ML estimates (not first-principles results)

When amorphous Si72Al21B7 oxide is calculated with ML-r2SCAN with HSE06's shift (remark: a learned potential made the glass; this method failed a lab check), the index of refraction (n) for 633 nm light is 1.49.

We ran ML-r2SCAN+rVV10 on amorphous C75N12Mg13 at 2.709 g/cm³ (remark: a learned potential made the glass; the potential biases the coordination) and found that its ⟨CN⟩ is 3.